Calculated results with some random noise added

Task: estimate the approximate hybrid DFT (HSE06) result for the Al_{Si}–C_{i} center in 4H-silicon carbide.
Answer: binding energy of the complex for Al_{Si}^- + C_{i}^+ -> (Al_{Si}-C_{i})^0 (positive if bound) 0.38 eV

Q: What does approximate hybrid DFT (HSE06) give for the Sc_{Al}–V_{Al} center in wurtzite aluminum nitride (space group P63mc) (remark: Sc_Al–v_Al can rearrange into a lower defect; v_Al can rearrange into a lower defect)?
A: The binding energy of the complex for Sc_{Al}^0 + V_{Al}^3- -> (Sc_{Al}-V_{Al})^3- (positive if bound) is 0.16 eV.

Task: estimate the approximate hybrid DFT (HSE06) result for the N_{O}–N_{O} center in HZO (space group Pc) (alloy with ordered site occupancy).
Answer: binding energy of the complex for N_{O}^0 + N_{O}^+ -> (N_{O}-N_{O})^+ (positive if bound) 2.71 eV

Q: What does approximate hybrid DFT (HSE06) give for the Fe_{Ga}–N_{O} center in β-gallium(III) oxide?
A: The binding energy of the complex for Fe_{Ga}^0 + N_{O}^+ -> (Fe_{Ga}-N_{O})^+ (positive if bound) is 0.04 eV.